Predictions of a model fitted to DFT for real and hypothetical materials (not simulated directly):

ML-r²SCAN with HSE06 band edges predicts that ScPt on Ge(110) (remark: this method failed a lab check) has a Schottky barrier Φn of 0.45 eV. ML-r²SCAN with HSE06 band edges gives VPt on 4H-SiC(0001) (remark: this method failed a lab check) a Schottky barrier Φn of 1.72 eV. ML-r²SCAN with HSE06 band edges gives RhTe2 on AlGaN2(10-10) (remark: this method failed a lab check) a Schottky barrier Φn of 2.20 eV. ML-r²SCAN with HSE06 band edges gives a PdCu contact on Si (110) (remark: this method failed a lab check) a Schottky barrier Φn of 0.58 eV. ML-r²SCAN with HSE06 band edges gives a RhBi2 contact on GaN (000-1) (remark: this method failed a lab check) a Schottky barrier Φn of 2.05 eV. ML-r²SCAN with HSE06 band edges gives a V2AlC contact on GaAs (100) (remark: this method failed a lab check) a Schottky barrier Φn of 0.48 eV. ML-r²SCAN with HSE06 band edges predicts that a CaMg2 contact on ZnS (001) (remark: this method failed a lab check) has a Schottky barrier Φn of 0.69 eV. ML-r²SCAN with HSE06 band edges predicts that ScAl3 on AlAs(110) (remark: this method failed a lab check) has a Schottky barrier Φn of 0.71 eV. ML-r²SCAN with HSE06 band edges predicts that an Au3Cu contact on GaN (10-10) (remark: this method failed a lab check) has a Schottky barrier Φn of 1.38 eV. ML-r²SCAN with HSE06 band edges gives a TiNi3 contact on SiGe (100) (remark: this method failed a lab check) a Schottky barrier Φn of 0.62 eV. ML-r²SCAN with HSE06 band edges predicts that a PdTe contact on AlGaN2 (000-1) (remark: this method failed a lab check) has a Schottky barrier Φn of 2.89 eV. ML-r²SCAN with HSE06 band edges predicts that an ErPt2 contact on 6H-SiC (000-1) (remark: this method failed a lab check; 4f levels left out) has a Schottky barrier Φn of 0.88 eV. ML-r²SCAN with HSE06 band edges predicts that a NiBi2 contact on InAlAs2 (001) (remark: this method failed a lab check) has a Schottky barrier Φn of 0.63 eV. ML-r²SCAN with HSE06 band edges gives a ZrOs2 contact on ZnO (000-1) (remark: this method failed a lab check) a Schottky barrier Φn of 0.19 eV. ML-r²SCAN with HSE06 band edges predicts that a TaNi2Ga contact on O-terminated diamond (110) (remark: this method failed a lab check) has a Schottky barrier Φn of 3.35 eV. ML-r²SCAN with HSE06 band edges predicts that VB2 on Si(111) (remark: this method failed a lab check) has a Schottky barrier Φn of 0.56 eV.